Values estimated by a neural network for possibly hypothetical materials:

| compound | symmetry | system | method | formation energy [eV] |
|---|---|---|---|---|
| NbN | Cmcm | neutral Nb vacancy, Nb-rich | ML-DFT (r2SCAN) | 2.3 |
| La3Zn2Cu2Ge4 | Immm | neutral Zn vacancy, Zn-rich | ML-DFT (r2SCAN) | 0.9 |
| Ba₃GeO | Pm3̄m | neutral vacant oxygen site, in the oxygen-rich limit | ML-DFT (r2SCAN) | 6.8 |
| Y₂SrO₄ | P6₃ | neutral vacant strontium site, in the strontium-rich limit | ML-DFT (r2SCAN) | 8.5 |
| V₂Ca₂O₇ | Fd3̄m | neutral vacant calcium site, in the calcium-rich limit | ML-DFT (r2SCAN) | 8.3 |
| Nb₆Zr₂₀ScN₂₇ | R3̄m | neutral vacant nitrogen site, in the nitrogen-rich limit | ML-DFT (r2SCAN) | 1.2 |
| trirutile CoSb₂O₆ | - | neutral vacant oxygen site, in the oxygen-rich limit | ML-r²SCAN+U | 3.8 |
| H₃PO₄ | P4̄ | neutral vacant oxygen site, in the oxygen-rich limit | ML-DFT (r2SCAN) | 3.4 |
| Au₂Ta₄Si₃ | Imm2 | neutral vacant gold site, in the gold-rich limit | ML-DFT (r2SCAN) | 1.0 |
| La₁₀Ge₄Pd₆Au | P6₃/mmc | neutral vacant germanium site, in the germanium-rich limit | ML-DFT (r2SCAN) | 2.8 |
| Li₈O₃ | P4/nmm | neutral vacant oxygen site, in the oxygen-rich limit | ML-DFT (r2SCAN) | 6.9 |
| NbLa₂KO₆ | C2/m | neutral vacant oxygen site, in the oxygen-rich limit | ML-DFT (r2SCAN) | 6.2 |
| ordered Ba₀.₅Sr₀.₅Ti₂O₅ | Cmce | neutral vacant oxygen site, in the oxygen-rich limit | ML-DFT (r2SCAN) | 5.0 |
| Ir₃Y₅ | P6₃/mcm | neutral vacant iridium site, in the iridium-rich limit | ML-DFT (r2SCAN) | 2.2 |
| TaInBa₂O₆ | C2/m | neutral vacant oxygen site, in the oxygen-rich limit | ML-DFT (r2SCAN) | 5.2 |
| Na₂KSbSe₃ | P2₁3 | neutral vacant selenium site, in the selenium-rich limit | ML-r²SCAN+rVV10 | 2.3 |
| OVN₂ | P4/mmm | neutral vacant nitrogen site, in the nitrogen-rich limit | ML-DFT (r2SCAN) | -0.2 |
| Zr₄La₁₆GeC₃ | Fd3̄m | neutral vacant carbon site, in the carbon-rich limit | ML-DFT (r2SCAN) | 1.1 |
| ScDyCaSe₄ | Pnma | neutral vacant dysprosium site, in the dysprosium-rich limit | ML-r²SCAN+rVV10 | 8.2 |
| FePaC₂ | Amm2 | neutral vacant carbon site, in the carbon-rich limit | ML-DFT (r2SCAN) | 0.9 |
| Ba4Nb6O13 | I4/mmm | neutral Ba vacancy, Ba-rich | ML-DFT (r2SCAN) | 3.5 |
| aluminogermanate sodalite Al₃Na₄Ge₃O₁₂I | - | neutral vacant sodium site, in the sodium-rich limit | ML-DFT (r2SCAN) | 5.0 |
| IrBa | Cmcm | neutral vacant iridium site, in the iridium-rich limit | ML-DFT (r2SCAN) | 1.0 |
| Ir₁₃In₃V₃Ca₉ | Amm2 | neutral vacant vanadium site, in the vanadium-rich limit | ML-DFT (r2SCAN) | 2.9 |